Estimates, from a fitted model

For each compound: ML-estimated band gap [eV]; ML-estimated relative permittivity
K0.2TlAg0.8Te2 = 0.34 28
Cs2Hf0.98Re0.02Cl6 = 3.91 6.4
SrGeAs2 = 0.99 19
GeIn4Se12Sr4 = 2.20 12
Pd0.5Pb0.5Br2 = 1.91 11
InNdSe6Sr3 = 2.30 15
CdSe2Sr = 2.31 15
MnF1.7Eu0.3 = 3.63 9
Cs2AgBi0.06Sb0.94Br6 (Fm-3m) = 2.13 13
AgGaO4Zn2 (Pmn21) = 2.21 9
Sc0.9Y0.1H3 = 2.29 20
AlHgPSe (R3m) = 1.68 14
CdSe0.79S0.21 = 1.82 10
Ho3.96Y0.04Si2S3O7 = 3.56 14
LaKSe4 = 1.76 12
ReSeO = 1.02 18
Li2CuSn3S8 = 1.24 14
K3La0.99Ce0.01Sb2O8 = 3.94 12
CrInLi2Te4 = 0.74 15
AlAsO8Se2 = 4.94 8
C3In4 = 0.86 20
Cs2NaPbCl6 = 3.54 11
DyRb3Sb2 = 0.95 11
Ag2Cu2S4Sn = 1.22 12